| compound | symmetry | system | functional | remark | result |
|---|---|---|---|---|---|
| BaTiO3/Ba0.5Pb0.5TiO3 heterojunction on NdGaO3(001) | - | - | an ML model of a dielectric-dependent hybrid with spin–orbit coupling | this method failed a lab check | valence-band offset (BaTiO3 minus Ba0.5Pb0.5TiO3) -0.81 eV |
| Zn3CdSe4 | I-42m | - | ML-r2SCANh | without LO-TO splitting | highest Γ-point phonon frequency 221 1/cm |
| SrTi0.75Ge0.25O3/NaNb0.5Sb0.5O3 heterojunction on LaInO3(001) | - | - | an ML model of a dielectric-dependent hybrid with spin–orbit coupling | this method failed a lab check | valence-band offset (SrTi0.75Ge0.25O3 minus NaNb0.5Sb0.5O3) 0.53 eV |
| amorphous Zn0.52Sn0.27Ge0.21Ox | - | - | ML-r²SCAN | a learned potential made the glass | static dielectric constant 12.9 |
| AlGaAs (50% Al)/InGaP (87.5% In) heterojunction on InP(001) | - | - | ML-HSE06 with spin–orbit coupling | this method failed a lab check | conduction-band offset (In0.875Ga0.125P minus Al0.5Ga0.5As) -0.39 eV |
| K2CrCl3F | Immm | (121) surface, from the bulk band edges | ML-r2SCAN+U | - | ionization potential 4.21 eV |
| AuVBa2O6 | Fm-3m | - | ML-HSE | - | predicted energy band gap 1.73 eV |
| PdCaSrBa2 (001) surface | P4/mmm | - | ML-r²SCAN | - | E_surf 0.38 J/m^2 |
| Sr(111) on Nb2O5(110) | - | - | ML-r2SCAN+rVV10 | this method failed a lab check | work of separation (WoS) 2.25 J/m^2 |
| amorphous Al0.63Nb0.37Ox | - | - | ML-r2SCAN with HSE06's shift | a learned potential made the glass; this method failed a lab check | predicted Tauc gap 4.39 eV |
| Ga3Ir4Y2 (041) surface | Cmce | - | ML-RPBE | - | E_ads(N) from RPBE -0.31 eV |
| In2HfGe | I4/mmm | - | ML-r²SCAN | - | electron-phonon resistivity at 300 K 27.3 micro-ohm cm |
| Mo5Y2SrBa4O22 | P-1 | - | ML-r2SCAN+U | - | electron effective mass m* 4.9 m_e |
| Pd2P3S | C2/c | - | ML-HSE | - | predicted energy band gap 1.17 eV |
| B3Tl | P-4m2 | B diffusion via vacancies, path: the easiest | ML-HSE06 on a learned potential's paths | - | migration energy 1.31 eV |
| PdV | P4/nmm | - | ML-HSE | - | predicted energy band gap 0.00 eV |